# Predictions of a model fitted to DFT

[ML-r2SCAN] crystalline IrC on an amorphous Al2O3 substrate (remark: a learned potential made the glass): unrelaxed W_sep = 1.5 J/m²
[ML-r2SCAN+rVV10] Hf2PdSn (space group P21/m): Drude plasma frequency = 3.5 eV
[ML-HSE06 + SOC] interface of In0.3125Ga0.6875As0.4375P0.5625 with Al0.6875Ga0.3125As0.6875P0.3125 (substrate: GaAs(110)) (remark: this method failed a lab check): ΔEv (In0.3125Ga0.6875As0.4375P0.5625 relative to Al0.6875Ga0.3125As0.6875P0.3125) = 0.3 eV
[ML-r2SCAN+rVV10 with HSE06 band edges] cubic BaSnO3(100) on a perovskite KMgH3(110) substrate: ΔEv (BaSnO3 relative to KMgH3) = -1.0 eV
[ML-r2SCAN+rVV10] Cs2LiAlSb2 (space group P-4m2): elastic shear modulus = 14 GPa
[ML-r2SCAN+rVV10] Mo(110) on YSi(111) (CrB structure) (remark: this method failed a lab check): interface separation energy = 3.3 J/m²
[ML-r2SCAN+rVV10] Fm-3m Na2S(111) on R-3 CaPtF6(01-12) (remark: this method failed a lab check): work of separation per unit area = 0.5 J/m²
[ML-r2SCAN+rVV10] Zn3(VO4)2·8H2O (space group C2/m) (remark: without LO-TO splitting): highest-frequency Γ mode without LO–TO splitting = 3775 cm⁻¹
[ML-r2SCAN] BaIr (space group P63/mmc), neutral Ba vacancy, Ba-rich: formation energy = 2.4 eV
[ML-r2SCAN+rVV10] Ca5V3O12F (space group P-1): estimated Eg = 4.2 eV
[ML-r2SCAN] Y7H2O7F5 (space group C2): low-frequency dielectric constant = 13
[ML-r2SCAN] Zr2TiZn9 (space group C2/m) (remark: without LO-TO splitting): highest-frequency Γ mode without LO–TO splitting = 261 cm⁻¹
[ML-r2SCAN] MgVFe4 (space group F-43m), (310) surface: E_vac − EF = 3.9 eV
[ML-r2SCAN] W38Mo43Ta11N8 glass (ρ = 2.921 g/cm³) (remark: a learned potential made the glass): εs = 17
[ML-r2SCAN+rVV10] CsW2O6F (space group C2), (001) surface: ionization potential = 6.9 eV
[ML-r2SCAN+D4] Cu2Al3Se (space group R-3m): elastic shear modulus = 29 GPa
[ML-r2SCAN+rVV10 with HSE06 band edges] NaCuNb2S4 (space group P21/m), Cu-site vacancy (remark: further charges may be stable): trap level Et − Ev (0/1−) = 0.0 eV
[ML-r2SCAN] K4Sc3Ge3O12F (space group P-42m): estimated Eg = 4.7 eV
[ML-r2SCAN] ScNb(AsO4)2(SO4) (space group P1): estimated Eg = 3.4 eV
[ML-r2SCAN] Co2ScSi (space group P4/mmm): Drude plasma frequency = 4.2 eV
[an ML model of a learned potential] amorphous Al58Si21Ti21 oxide: ρ = 3.0 g cm⁻³
[ML-HSE06 + SOC] interface of In0.0625Al0.25Ga0.6875N with GaN (substrate: Al0.1875Ga0.8125N(10−10)) (remark: this method failed a lab check): ΔEc (GaN relative to In0.0625Al0.25Ga0.6875N) = -0.1 eV
[ML-r2SCAN+rVV10] PtSb2S4 (space group P-1), (1 1 0) face: ionization potential = 5.3 eV
[ML-HSE06 + SOC] interface of ZnSe0.25Te0.75 with In0.4375Ga0.5625As (substrate: ZnSe0.25Te0.75(001)) (remark: this method failed a lab check): ΔEc (In0.4375Ga0.5625As relative to ZnSe0.25Te0.75) = -1.1 eV
[ML-r2SCAN] BiAuCl6 (space group Imm2): formation energy per atom = -0.8 eV per atom
[ML-r2SCAN and r2SCAN+rVV10] In3AsOSe2 (space group Cm): low-frequency dielectric constant = 13
[an ML model of a dielectric-dependent hybrid + SOC] interface of BaHf0.5Ge0.5O3 with LaInO3 (substrate: KTaO3(001)) (remark: this method failed a lab check): ΔEv (BaHf0.5Ge0.5O3 relative to LaInO3) = -0.5 eV
[ML-r2SCAN+rVV10] Pd(001) on MoC(10−10) (tungsten carbide structure) (remark: this method failed a lab check): interface separation energy = 4.5 J/m²
[ML-r2SCAN] Ru2Pb (space group I4/mmm): estimated Eg = 0.0 eV
[ML-r2SCAN] SrAgGe3 (space group I4mm): elastic shear modulus = 23 GPa
[ML-r2SCAN] Sc2NiSi3 (space group Amm2): Drude plasma frequency = 3.8 eV
[ML-r2SCAN] Ba4PbO6 (space group R-3c): elastic shear modulus = 35 GPa